Surrogate-model predictions

With ML-r²SCAN+rVV10, we obtain for the hexagonal Zr(0001)/orthorhombic Pb₂OClF(001) interface (remark: this method failed a lab check: work of separation) a work of separation of 1.98 J/m².
With ML-r²SCAN+rVV10, we obtain for the tetragonal Mo₅Si₃(110)/bcc Mo(100) interface a work of separation of 4.88 J/m².
Calculations on the monoclinic Sc₂Si₂O₇(010)/orthorhombic BaCl₂(100) interface with ML-r²SCAN+rVV10 yield a work of separation of 0.71 J/m².
Calculations on the Ruddlesden-Popper Ba₂ZrS₄(001)/cubic NaF(100) interface with ML-r²SCAN+rVV10 yield a work of separation of 0.35 J/m².
Calculations on the cubic Fe(110)/Pu2C3-type Y₂C₃(110) interface with ML-r²SCAN+rVV10 yield a work of separation of 2.25 J/m².
Calculations on the 1T'-MoTe₂(001)/fcc Pb(110) interface with ML-r²SCAN+rVV10 yield a work of separation of 0.56 J/m².
Calculations on Ba(110) on TaN-ended Ta2N(11−21) (ε-Fe2N structure) with ML-r²SCAN+rVV10 (remark: this method has passed no lab check, and failed one on pairs that react) yield a work of separation of 1.7 J/m².
With ML-r²SCAN+rVV10, we obtain for the cubic Mg₂Sn(110)/cubic PbS(110) interface a work of separation of 0.74 J/m².